# ML estimates for real and hypothetical materials

Compound; Symmetry; Theory; Remark; Result
Hf5CZn4(10-17) surface; R-3m; ML-r2SCAN meta-GGA; -; work function 3.9 eV
Hf3Mo/a-Al2O3 gate stack; -; ML-r2SCAN meta-GGA; "a learned potential made the glass; this method failed a lab check"; effective work function (EWF) 3.7 eV
Co2Si-type Ni2Si (101) with a Mo (110) overlayer; -; ML-r²SCAN+rVV10; this method failed a lab check; work of separation 4.7 J m⁻²
TiGa3/AlGaAs2 (001) metal-semiconductor junction; -; ML-r2SCAN meta-GGA; -; areal energy density of the interface 1.0 J m⁻²
RuNi3Sb3; P2_1; ML-r²SCAN+rVV10; -; predicted Eg 0.0 eV
olivine-type BeAl2O4 (100) with a Pt3Sn (111) overlayer; -; ML-r²SCAN+rVV10; this method failed a lab check; work of separation 1.7 J m⁻²
MgZrF6 (magnesium hexafluorozirconate); R-3; ML-r²SCAN+U; -; mh 10 m₀
TlK3O2; Pmmn; ML-r²SCAN+rVV10; -; me* 0.9 m₀
amorphous Si/Ga-doped ZnO (11 cation % Si and 3 cation % Ga); -; ML-r²SCAN+rVV10; a learned potential made the glass; mass density 5.1 g/cm3
In2Zn2Ca(110) surface; I4/mmm; ML-r2SCAN meta-GGA; -; surface energy 0.8 J m⁻²
Al9Pt4Y11; Cmmm; ML-DFT (PBEsol); -; bulk resistivity at room temperature 56 μΩ·cm
iron-tungsten-boron metallic glass (73 at.% Fe, 13 at.% W and 14 at.% B); -; ML-r2SCAN meta-GGA; "a learned potential made the glass; the modulus is about 15% above a fully relaxed glass's"; Young's modulus 170 GPa
AlW3KO8; P1; ML-HSE06 hybrid DFT; -; predicted Eg 2.2 eV
bismite-type Bi2O3 (−101) with a NiAl (110) overlayer; -; ML-r²SCAN+rVV10; this method failed a lab check; work of separation 1.0 J m⁻²
WC-ended ζ-Fe2N-type W2C (110) with an Al3Sc (111) overlayer; -; ML-r²SCAN+rVV10; this method failed a lab check; work of separation 3.6 J m⁻²
Pt2Sn3 on c-BN(001); -; ML-r2SCAN meta-GGA; -; areal energy density of the interface 4.8 J m⁻²